Crystal  Functional  Remark  Mass density ρm [g cm⁻³]
melt-quenched amorphous Si0.86Mg0.14O1.49N0.24  ML-r2SCAN+rVV10  a learned potential made the glass  2.48
melt-quenched amorphous Ca40As29S31 (at.%)  ML-r2SCAN+rVV10  a learned potential made the glass  3.50
melt-quenched amorphous Hf0.75Si0.25O1.69N0.21  ML-r2SCAN+rVV10  a learned potential made the glass  7.85
melt-quenched amorphous Ga2O3–SnO2–B2O3 (45.2 mol% Ga2O3, 41.3 mol% SnO2, 13.5 mol% B2O3)  ML-r2SCAN+rVV10  a learned potential made the glass  5.28
amorphous Ag8Se76As16  ML-r2SCAN+rVV10  a learned potential made the glass  4.78
melt-quenched amorphous SnO2–WO3–In2O3 (62.2 mol% SnO2, 35.7 mol% WO3, 2 mol% In2O3)  ML-r2SCAN+rVV10  a learned potential made the glass  6.41
amorphous Si94Ba6 oxynitride with 71% N  ML-r2SCAN+rVV10  a learned potential made the glass  3.10
melt-quenched amorphous Ni63B4P24S9 (at.%)  ML-r2SCAN meta-GGA  a learned potential made the glass  6.75
melt-quenched amorphous MgO–WO3 (53 mol% MgO, 47 mol% WO3)  ML-r2SCAN+rVV10  a learned potential made the glass  5.32
a-Ta56Cu6B32P6 (at.%)  ML-r2SCAN meta-GGA  a learned potential made the glass  13.54
a-Fe75Si6B19 (at.%)  ML-r2SCAN meta-GGA  a learned potential made the glass  7.15
melt-quenched amorphous As17Sb7Se18S58 (at.%)  ML-r2SCAN+rVV10  a learned potential made the glass  3.26
melt-quenched amorphous ZnO–SiO2–WO3–GeO2 (51 mol% ZnO, 25 mol% SiO2, 16 mol% WO3, 8 mol% GeO2)  ML-r2SCAN+rVV10  a learned potential made the glass  4.84
amorphous Ti49Zn31Nb20 oxide  ML-r2SCAN+rVV10  a learned potential made the glass  4.56
melt-quenched amorphous TeO2–PbO (81 mol% TeO2, 19 mol% PbO)  ML-r2SCAN+rVV10  a learned potential made the glass  6.12
melt-quenched amorphous Si0.96B0.04O1.14N0.56  ML-r2SCAN+rVV10  a learned potential made the glass  2.51